Surrogate-model predictions (not simulated directly):

orthorhombic Mn₄Pd₃V in Pmmm, orthorhombic by ML-DFT (r2SCAN) => density 8.3 g/cm³
rhombohedral BaMn₃Ni₆PdV₃ in R3m, rhombohedral by ML-DFT (r2SCAN) => density 7.4 g/cm³
rhombohedral SSi₂Te in R3̄m, rhombohedral by ML-DFT (r2SCAN) => density 4.2 g/cm³
Rb2Ba2AsI3 in P-4m2 by ML-r²SCAN+rVV10 => density 4.2 g/cm³